Within ML-r2SCAN+rVV10, C<sub>13</sub>H<sub>16</sub>Br<sub>2</sub>Zr (P-1) is found to have a valence band DOS mass of 6.7 m_e.
Y<sub>3</sub>Na<sub>4</sub>SbS<sub>8</sub> (R-3m) was studied in ML-r2SCAN shifted to the HSE06 gap, where its refractive index for 589 nm light polarised parallel to the c-axis equals 2.43.